Machine-learning estimates, not calculations

formula; method; remark; result
Sr₃SnO (110)/Ru₂B₃ (101̄0); estimated r2SCAN+rVV10; -; ideal work of separation (W_sep) 1.67 J m⁻²
ScAl₃ (110)/hexagonal CdS (101̄0); estimated r2SCAN+rVV10; this method failed a lab check: work of separation; ideal work of separation (W_sep) 1.26 J m⁻²
TiTc (111)/AuSn (101̄0); estimated r2SCAN+rVV10; -; ideal work of separation (W_sep) 3.24 J m⁻²
P42/mnm GeO2(110) on Cmce KO(110); estimated r2SCAN+rVV10; -; ideal work of separation (W_sep) 1.33 J m⁻²
Fd-3m MgSc2S4(100) on I4/mmm CaO2(001); estimated r2SCAN+rVV10; -; ideal work of separation (W_sep) 0.41 J m⁻²
Im-3m Mo(111) on Pnma TlF3(101); estimated r2SCAN+rVV10; this method failed a lab check: work of separation; ideal work of separation (W_sep) 4.63 J m⁻²
Sb (0001) on an YVO₄ (100) substrate; estimated r2SCAN+rVV10; this method failed a lab check: a work of adhesion's change between two substrates; separation work 0.36 J m⁻²
Co₂MnSi (111)/HoTl (111); estimated r2SCAN+rVV10; -; ideal work of separation (W_sep) 3.41 J m⁻²
P-62m Pt2Ge(10-10) on P4/mmm CoPt(001); estimated r2SCAN+rVV10; -; ideal work of separation (W_sep) 3.93 J m⁻²
Bi (0001) on a LiNbO₃ (112̄0) substrate; estimated r2SCAN+rVV10; this method failed a lab check: a work of adhesion's change between two substrates; separation work 0.29 J m⁻²
MgAu (100)/RbLaO₂ (101̄4); estimated r2SCAN+rVV10; this method failed a lab check: work of separation; ideal work of separation (W_sep) 0.72 J m⁻²
Fm-3m Mg2Si(110) on P63/mmc Sc2O2S(0001); estimated r2SCAN+rVV10; -; ideal work of separation (W_sep) 0.86 J m⁻²
NdPt₂ (100)/WSi₂ (001); estimated r2SCAN+rVV10; -; ideal work of separation (W_sep) 3.47 J m⁻²
CdF₂ (111)/CdTe (110); estimated r2SCAN+rVV10; -; ideal work of separation (W_sep) 0.33 J m⁻²
MgPd (110)/BaMg₂P₂ (0001); estimated r2SCAN+rVV10; this method failed a lab check: work of separation; ideal work of separation (W_sep) 1.17 J m⁻²
Ru (101̄0)/GdTaO₄ (001); estimated r2SCAN+rVV10; this method failed a lab check: work of separation; ideal work of separation (W_sep) 1.62 J m⁻²
YGe (001)/K (100); estimated r2SCAN+rVV10; -; ideal work of separation (W_sep) 0.62 J m⁻²
KLaO₂ (101̄4)/SrTiO₃ (110); estimated r2SCAN+rVV10; -; ideal work of separation (W_sep) 0.63 J m⁻²
Cr₂AlC (101̄0)/Ge (110); estimated r2SCAN+rVV10; this method failed a lab check: work of separation; ideal work of separation (W_sep) 1.75 J m⁻²
Pnma Sb2S3(101) on Fd-3m Ge(100); estimated r2SCAN+rVV10; -; ideal work of separation (W_sep) 1.12 J m⁻²
BaS (100)/FeSi (100); estimated r2SCAN+rVV10; -; ideal work of separation (W_sep) 1.62 J m⁻²
F-43m NiMnSb(110) on Fm-3m Pd(110); estimated r2SCAN+rVV10; -; ideal work of separation (W_sep) 3.59 J m⁻²
R-3m B6As(10-11) on I-42d CuInTe2(110); estimated r2SCAN+rVV10; -; ideal work of separation (W_sep) 1.46 J m⁻²
Fm-3m CaS(100) on Pnma GdScO3(001); estimated r2SCAN+rVV10; -; ideal work of separation (W_sep) 0.89 J m⁻²